Machine-learning estimates for materials that may not exist

Formula & Symmetry & Case & Functional & Remark & Result \\
\hline
Al$_{5}$Cu$_{4}$Si$_{4}$ & I4/m & - & ML-DFT-r2SCAN & - & electrical resistivity at 300 K 12.1 μΩ-cm \\
Pd(111) contact to 1L GaS & - & - & ML-r2SCAN+rVV10 & - & unrelaxed work of separation W$_{sep}$ 1.16 J m⁻² \\
NbRu(110) (P4/mmm) deposited on RbHoSe$_{2}$(10-14) (R-3m) & - & - & ML-r2SCAN+rVV10 & this method failed a lab check & interfacial work of separation 1.44 J m⁻² \\
Si$_{0.03125}$Ge$_{0.96875}$/Si$_{0.9375}$Ge$_{0.0625}$ heterostructure on a (001) Si substrate & - & - & ML-HSE06 + SOC & this method failed a lab check & conduction band offset ΔE$_{c}$ (positive if lower in Si$_{0.03125}$Ge$_{0.96875}$) -0.36 eV \\
Rh(111)/CaSnO$_{3}$(001) interface & - & - & ML-r2SCAN+rVV10 with HSE06 band edges & - & n-SBH 1.06 eV \\
Y13Hf16N30 & P-3m1 & - & ML-DFT-r2SCAN & - & plasma energy 3.94 eV \\
YIn/BeTe(001) metal-semiconductor junction & - & - & ML-DFT-r2SCAN & - & interfacial energy -0.69 J m⁻² \\
Au(001)/Ti-terminated Ti$_{2}$SC(0001) interface & - & - & ML-r2SCAN+rVV10 & this method failed a lab check & interfacial work of separation 4.32 J m⁻² \\
Sr$_{6}$Zn$_{2}$O & I-4 & (001)-oriented surface & ML-r2SCAN+rVV10 & - & γ$_{surf}$ 0.51 J m⁻² \\
C$_{12}$H$_{11}$ClB$_{2}$O & P2$_{1}$ & - & ML-r2SCAN+rVV10 & - & electron effective mass 5.6 m0 \\
Th$_{3}$Zr$_{3}$Sc$_{6}$InCo$_{3}$ & P1 & - & ML-DFT-r2SCAN & - & predicted VBM–CBM gap 0.00 eV \\
Sc$_{8}$Ge$_{2}$SbTe$_{5}$ & P4$_{1}$22 & (110)-oriented surface & an ML model of the study of adsorption in HSE06+D4 (starting from r2SCAN+rVV10's structures) & - & oxygen adsorption energy E$_{ads}$ at the HSE06-D4 level -1.76 eV \\
amorphous P90Y10 oxide & - & - & ML-r2SCAN with HSE06's shift & a learned potential made the glass; this method failed a lab check & predicted Tauc-plot optical bandgap 7.23 eV \\
As(01-12) contact to 1L MoSi$_{2}$N$_{4}$ & - & - & ML-r2SCAN+rVV10 with HSE06 band edges & this method failed a lab check & n-SBH 0.78 eV \\
lanthanum in nickel at 750 K & - & - & ML-DFT-r2SCAN & - & GB segregation free energy -2.19 eV \\
AsGaC$_{2}$ & Pmc2$_{1}$ & - & ML-DFT-r2SCAN & - & mean κ$_{lat}$ at 300 K with no phonon–isotope scattering (r2SCAN phonon BTE) 129 W/mK \\